| formula | space group | case | theory | remark | result |
|---|---|---|---|---|---|
| YZrLiB₆ | R3m | - | ML-r2SCAN meta-GGA | - | room-temperature resistivity 14.8 micro-ohm cm |
| Pb₂SnS₃ | Imm2 | - | ML-r2SCAN meta-GGA | - | static dielectric constant κ 140 |
| P-3m1 BaMg2Bi2(0001) on P63/mcm Hf5Al3N(10-10) | - | - | ML-r²SCAN+rVV10 | this method failed a lab check | work of separation W_sep 1.54 J/m^2 |
| rocksaline MgWN₂ | - | Sm incorporated on the Mg sublattice | an ML model of the study of a defect (r²SCAN, against HSE06's band edges) | further charges may be stable | formation energy of the defect with the Fermi level at mid-gap, under growth conditions that favour it 2.70 eV |
| Ti with La in solid solution (850 K) | - | - | ML-r2SCAN meta-GGA | - | grain boundary segregation free energy -0.41 eV |
| CsAl₂Hf₂F₁₅ | C2 | T = 300 K | ML-r2SCAN meta-GGA | - | lattice thermal conductivity κl in the absence of isotopic disorder 1.16 W m-1 K-1 |
| ZrAlSi | P6₃cm | - | ML-r2SCAN meta-GGA | - | room-temperature resistivity 20.6 micro-ohm cm |
| La₂Nb₂SbMo₂Se₉ | Pmma | - | ML-r²SCAN+D4 | - | predicted bandgap energy 0.11 eV |
| NiRhPtZn | I-4m2 | - | ML-r2SCAN meta-GGA | - | elastic shear modulus 80 GPa |
| YNi3 on Si(111), with segregated Ti | - | - | ML-r²SCAN with HSE06 band edges | this method failed a lab check | n-type SBH 0.36 eV |
| Sr₂Ru₃O₁₀(100) [C2/m] on a TiH₂(112) [I4/mmm] substrate | - | - | ML-r²SCAN+rVV10 | this method failed a lab check | work of separation W_sep 3.42 J/m^2 |
| SrCaScAl | C2 | (20-1) surface | ML-r2SCAN meta-GGA | - | work function 2.71 eV |
| SrRuO₃(100) [Pnma] on Sb₂S₃(100) [Pnma] | - | - | ML-r²SCAN+rVV10 with HSE06 band edges | this method failed a lab check | n-type SBH 0.62 eV |
| Cs4Ge4As3PSe12 | Pc | - | ML-r²SCAN+rVV10 | - | mh* 2.76 m_0 |
| Ti4O5(NbO4)2 | P1 | - | ML-r²SCAN+U | - | elastic shear modulus 73 GPa |
| AgMg₂AlS₄ | I-42m | T = 300 K | ML-r2SCAN meta-GGA | - | lattice thermal conductivity κl in the absence of isotopic disorder 3.6 W m-1 K-1 |
| PbTiO₃/KNb₀.₇₅Ta₀.₂₅O₃ interface on Ba₀.₅Pb₀.₅TiO₃(001) | - | - | an ML model of a dielectric-dependent hybrid + SOC | this method failed a lab check | band offset CBM(KTa₀.₂₅Nb₀.₇₅O₃) − CBM(PbTiO₃) -0.41 eV |
| Ag | - | single manganese impurity atom | ML-r2SCAN meta-GGA | - | solution energy E_sol (elemental solute reference) 0.21 eV |
| Mn₃Cr₃Bi | Fd-3m | - | ML-r2SCAN meta-GGA | - | plasma frequency 2.10 eV |
| Ba2N2At | C2/c | - | ML-r²SCAN, quasi-harmonic to first order | - | r2SCAN-calculated average linear thermal expansivity at room temperature 18.0 ×10⁻⁶ K⁻¹ |
| CuAlO₂(10-10) [P6₃/mmc] on an AlNbO₄(001) [C2/m] substrate | - | - | ML-r²SCAN+rVV10 | this method failed a lab check | work of separation W_sep 0.95 J/m^2 |
| Sr2TiO4 | Cm | (001) surface | ML-r²SCAN+U | - | ionization potential (IP) 4.01 eV |
| Ni₃Si–ZnO(0001) interface | - | - | ML-r2SCAN meta-GGA | - | interfacial energy σ 1.55 J/m^2 |
| Li2ZnTiO4 | C2/m | - | ML-r²SCAN+U | - | ΔEf -2.53 eV per atom |